# Neural-network predictions for possibly hypothetical materials

Formula & Space group & System & Functional & Remark & Result \\
\hline
W3FeSi3 & Cmcm & - & ML-DFT-r2SCAN & - & shear modulus G 134 GPa \\
crystalline Ta$_3$Zr deposited on a-Al$_2$O$_3$ & - & - & ML-DFT-r2SCAN & a learned potential made the glass; this method failed a lab check & eWF 3.83 eV \\
Zr9Re3MoOs4Ru & C2221 & (510) surface & ML-DFT-r2SCAN & - & surface energy per unit area 2.68 J/m^2 \\
Pd$_3$TiO$_8$ & C2/m, no. 12 & - & ML-DFT-r2SCAN & - & compression modulus 120 GPa \\
Zr$_4$GaSe$_3$ & P6$_3$/mmc, no. 194 & (10$\bar{1}$2) facet & ML-DFT-r2SCAN & - & adsorption energy E$_{ads}$ of N at the r2SCAN level -2.11 eV \\
NbRuSb(100) [F$\bar{4}$3m]/GaN(100) [F$\bar{4}$3m] stack, fit 2 & - & - & ML-r²SCAN+rVV10 with HSE06 band edges & - & ΔE$_v$ (NbRuSb relative to GaN) 1.60 eV \\
GaC$_{15}$O$_{32}$ & P$\bar{4}$m2, no. 115 & - & ML-r²SCANh & - & ΔH$_f$ -1.20 eV per atom \\
Mg$_6$Cd$_2$SeTe$_7$ & Cm, no. 8 & - & ML-DFT-r2SCAN & - & r2SCAN-BTE orientationally averaged lattice thermal conductivity at room temperature in the isotopically pure limit 5.0 W/m-K \\